Estimated by a model fitted to DFT

| compound | symmetry | system | method | result |
|---|---|---|---|---|
| diamond | - | first-neighbour pair formed by F on the C sublattice and an interstitial Fe atom | ML-HSE06 | complex binding energy, F_C(-2) + Fe_i(0) → F_C–Fe_i(-2) 5.48 eV |
| crystalline InGaZnO4, with Ga and Zn ordered in rows | - | As on Ga's site next to F on O's site | ML-estimated HSE06 | energy lowering upon pairing, As_Ga(0) + F_O(+1) → As_Ga–F_O(+1) 0.4 eV |
| zinc-blende GaP | F-43m | In_Ga-Li_Ga complex | ML-predicted HSE06 | equilibrium binding energy at the valence band's top 0.1 eV |
| 4H-SiC | - | P_C-S_Si pair | estimated HSE06 | binding energy of the +3 complex -1 eV |
| wurtzite AlN | - | Ca on Al's site next to Cl on N's site | surrogate HSE06 | neutral complex dissociation energy 4.72 eV |
| diamond-cubic germanium | Fd-3m, cubic | interstitial vanadium atom next to substitutional Bi | estimated HSE06 | pairing energy (Bi_{Ge}^• + vanadium_{i}^× → (Bi_{Ge}-vanadium_{i})^•, energy cost of separating the pair) 0.23 eV |
| β-Ga2O3 | C2/m | S on O's site next to interstitial vanadium (V, which isn't a vacancy) | estimated hybrid DFT (HSE06) | binding energy of the complex for S_O (q = +2) + vanadiumᵢ (q = +3) → (S_O-vanadiumᵢ) (q = +5) (> 0 is attractive) -1.04 eV |
| zinc-blende GaSb | - | 1NN complex of Ga substituting for Sb with the Ta-on-Ga substitution | surrogate HSE06 | neutral-state association energy 0.47 eV |
| zinc-blende AlAs | F-43m | N_As-O_As complex | surrogate HSE06 | binding energy when E_F lies at the valence band's top 0.19 eV |
| monoclinic ZrO2 | - | Na_Zr-Sc_Zr complex | surrogate HSE06 | complex binding energy, Na_Zr(-3) + Sc_Zr(-1) → Na_Zr–Sc_Zr(-4) -0.46 eV |
| monoclinic HfO2 | - | N_O-P_Hf complex | ML-estimated HSE06 | pair binding energy at total charge -4 -0.5 eV |
| rutile TiO2 | - | Ta-on-Ti substitution paired with P substituting for O at nearest-neighbour distance | surrogate HSE06 | binding energy (Fermi level at the host's own trapped hole's level) -0.15 eV |
| zinc-blende GaAs | - | one H atom in an interstitial position directly beside interstitial N | ML-HSE06 | E_B (neutral) 2.58 eV |
| orthorhombic Si2N2O | - | interstitial Li in the first coordination shell of the O_Si substitutional defect | ML-predicted HSE06 | association energy for O_Si(-2) + Li_i(0) → O_Si–Li_i(-2) 4.54 eV |
| rutile GeO2 | - | complex of La on the Ge site and interstitial Cl | ML-estimated HSE06 | defect-pair binding energy for La_Ge(0) + Cl_i(+1) → La_Ge–Cl_i(+1) 0.97 eV |
| c-Si | - | As_Si-Cu_i complex | ML-HSE06 | binding energy for E_F pinned at the valence band's top -0.42 eV |
| wurtzite GaN | P63mc | single Ge atom replacing Ga adjacent to a single Be interstitial | estimated HSE06 | binding energy at E_F = mid-gap -1.04 eV |
| α-quartz SiO2 | - | germanium substituting for silicon beside iron at a silicon site | ML-predicted HSE06 | binding energy of the pair in charge state +1 0.03 eV |
| zircon, ZrSiO4 | - | Na interstitial immediately neighbouring a single C interstitial | surrogate HSE06 | binding energy (positive if they attract) (C_i(+4) + Na_i(+1) → C_i–Na_i(+5)) -1.08 eV |
| bixbyite In2O3 | Ia-3 | single Cr interstitial and the H interstitial on neighbouring sites | surrogate HSE06 | charge-neutral pair binding energy 0.4 eV |
| 2H-MoS2 | P63/mmc | S vacancy as a nearest neighbour of Mo at an interstitial site | estimated HSE06 | pair binding energy for a Fermi level at the valence band's top 1.6 eV |
| zinc-blende ZnSe | F-43m | nearest-neighbor pair of Si at a Se site and Al substituting for Zn | ML-estimated HSE06 | equilibrium binding energy at the valence band's top -0.04 eV |
| alpha-alumina | - | defect pair of a substitutional La impurity at the Al site and an interstitial vanadium atom | ML-predicted HSE06 | binding energy (positive means attraction) for (La_Al–vanadiumᵢ)⁻² formed from La_Al⁰ + vanadiumᵢ⁻¹ + e⁻ 0.87 eV |
| zinc-blende InP | - | nearest-neighbor pair of P replacing an In atom and a F_P substitution | estimated HSE06 | binding energy evaluated at mid-gap 1.12 eV |
| HfZrO4 | Pc | substitutional carbon on the hafnium sublattice next to substitutional tantalum on the hafnium sublattice, an ordered alloy | ML-estimated HSE06 | binding energy (positive if they attract) (between neutral defects) 0.82 eV |
| rhombohedral LaAlO3 | - | complex of a Ga_Al substitution and a H interstitial | estimated HSE06 | binding energy when E_F lies at the conduction band's bottom 0.16 eV |
| bulk hexagonal BN | - | Mg_B-V_B complex | ML-estimated HSE06 | binding energy (positive if they attract) (Mg_B(0) + v_B(-1) → Mg_B–v_B(-1)) 3.23 eV |
| 2H-WS2 | P63/mmc | one Cr atom in an interstitial position with Li at an interstitial site as its nearest neighbour | estimated HSE06 | charge-conserving binding energy for Cr_i(+1) + Li_i(+1) → Cr_i–Li_i(+2) -0.3 eV |
| antiferrodistortive SrTiO3 | - | Cl_O-Co_i pair | ML-estimated HSE06 | defect-pair binding energy for Cl_O(+1) + Co_i(+2) → Cl_O–Co_i(+3) -0.19 eV |
| wurtzite ZnO | - | nearest-neighbour configuration of Mg occupying one Zn site and As substituting for O | surrogate HSE06 | binding energy (positive if they attract) (between neutral defects) -0.11 eV |
| zinc-blende BAs | - | K_B substitution next to a vacancy on the As site | estimated HSE06 | binding energy (positive if they attract) (K_B(0) + v_As(0) → K_B–v_As(0)) 3.72 eV |
| wurtzite BeO | - | In on Be's site next to Si on Be's site | estimated HSE06 | binding energy (positive if they attract) (between neutral defects) 1.07 eV |